Estimates from a network trained on simulations for possibly hypothetical materials (not simulated directly).

Within ML-r²SCAN+U, zinc oxalate (C2/c, no. 15) is found to have a widest gap in the phonon density of states of 383 cm⁻¹.